Rough figures, taken from calculations and perturbed at random.

For the energy with respect to the main interfacial site when replacing Ge in the germanium interior of Sb_Ge or Sb_Si at the Si<sub>0.5</sub>Ge<sub>0.5</sub>/Ge(001) heterointerface (1.55×10¹⁴ atoms/cm²) (remark: the alloy is an ordered stand-in), approximate HSE06 hybrid DFT yields 0.10 eV.
Q: What is the approximate r2SCAN meta-GGA ΔE (substituting for Ga in GaAs atomic layer 2, relative to the main interface site) for Al- or Ga-site Mg at the AlAs-on-GaAs(001) interface (1.56×10¹⁴ atoms/cm²)? A: 0.04 eV.
For a system consisting of Al- or In-site Sc at the In<sub>0.5</sub>Al<sub>0.5</sub>As-on-InP(001) interface (1.43×10¹⁴ atoms/cm²), the approximate HSE06 hybrid DFT dopant energy on the Al sublattice deep inside In<sub>0.5</sub>Al<sub>0.5</sub>As, relative to the primary interface site is 0.21 eV.
Estimated energy with respect to the main interfacial site when replacing Si in the silicon interior for In in place of Ge or Si at the interface of Si0.5Ge0.5 on Si(110) (1.19×10¹⁴ per cm²) (remark: the alloy is an ordered stand-in) (approximate HSE06 hybrid DFT): 0.3 eV.
Evaluating the ΔE (interface interstitial minus main interface site) for interstitial Na at the Si/Si<sub>0.75</sub>Ge<sub>0.25</sub>(001) interface (1.66×10¹⁴ atoms/cm²) (remark: the alloy is an ordered stand-in) with approximate HSE06 hybrid DFT gives -0.04 eV.
Using approximate r2SCAN meta-GGA, we find that the energy with respect to the main interfacial site when replacing Ge in the germanium interior for thallium replacing germanium or silicon at the interface between the Ge layer and the Si<sub>0.25</sub>Ge<sub>0.75</sub>(001) substrate (1.59×10¹⁴ atoms/cm²) (remark: the alloy is an ordered stand-in) is about 0.0 eV.
In this work, the ΔE (interface interstitial minus main interface site) for interstitial Cl at the Si/Si<sub>0.75</sub>Ge<sub>0.25</sub>(001) interface (1.66×10¹⁴ atoms/cm²) (remark: the alloy is an ordered stand-in) at the approximate r2SCAN meta-GGA level is 0.03 eV.
This section concerns Na as an interstitial at the interface of Ge on Si0.25Ge0.75(001) (1.59×10¹⁴ per cm²) (remark: the alloy is an ordered stand-in), whose energy of an interstitial in Ge away from the interface, relative to the main interface site in approximate r2SCAN meta-GGA is 0.1 eV.
Entry for Si in place of Ge at the interface of GaAs on Ge(110) (1.46×10¹⁴ per cm²): approximate HSE06 hybrid DFT energy change on moving the impurity from the main interface site to a substitutional site in the first germanium atomic layer = 0.1 eV.
We report the approximate r2SCAN meta-GGA energy difference, bulk interstitial in In<sub>0.25</sub>Ga<sub>0.75</sub>As minus principal interface site for Cl_i at the In<sub>0.25</sub>Ga<sub>0.75</sub>As/GaAs(001) heterointerface (1.56×10¹⁴ atoms/cm²) as -0.06 eV.
Approximate r2SCAN meta-GGA puts the energy of an interstitial in Ge away from the interface, relative to the main interface site for the chlorine interstitial defect at the interface formed by GaAs on the (110) face of germanium (1.46×10¹⁴ atoms/cm²) at about 0.4 eV.
Turning to F_i at the In<sub>0.25</sub>Ga<sub>0.75</sub>As/GaAs(001) heterointerface (1.56×10¹⁴ atoms/cm²), the approximate HSE06 hybrid DFT energy difference, bulk interstitial in In<sub>0.25</sub>Ga<sub>0.75</sub>As minus principal interface site amounts to -0.01 eV.
In approximate r2SCAN meta-GGA, the ΔE vs. main interface site (Ga site, GaN atomic layer 1) associated with Cd in place of Al or Ga at the interface of AlN on GaN(0001) (2.85×10¹⁴ per cm²) is about 0.05 eV.
Method: approximate r2SCAN meta-GGA; property: ΔE vs. main interface site (Ge site, Si<sub>0.5</sub>Ge<sub>0.5</sub> atomic layer 1); structure: the bromine interstitial defect at the interface formed by Si<sub>0.5</sub>Ge<sub>0.5</sub> on the (110) face of silicon (1.19×10¹⁴ atoms/cm²) (remark: another sort of site lies lower; the alloy is an ordered stand-in); value: -0.27 eV.
